Predictions of a model fitted to DFT (not simulated directly).

[ML-r2SCAN] CdAgF4 (C2/c): Debye temperature = 268 K
[ML-r2SCAN] Ga3Fe2Sb (I4/mcm): Debye temperature = 314 K